Neural-network predictions for real and hypothetical materials.

[ML-DFT (r2SCAN)] Bi₃Hf/Al₂O₃, with 4.5 interfacial O atoms per nm² (remark: a learned potential made the glass): unrelaxed work of separation = 2.34 J/m²
[ML-DFT (r2SCAN)] MoBe on amorphous HfO2 with 7 O/nm² between them (remark: a learned potential made the glass): unrelaxed work of separation = 3.06 J/m²
[ML-DFT (r2SCAN)] NiMo on amorphous Al2O3 (remark: a learned potential made the glass): unrelaxed work of separation = 1.81 J/m²
[ML-DFT (r2SCAN)] crystalline PtTa/Al₂O₃, with 4.5 interfacial O atoms per nm² (remark: a learned potential made the glass): unrelaxed work of separation = 2.67 J/m²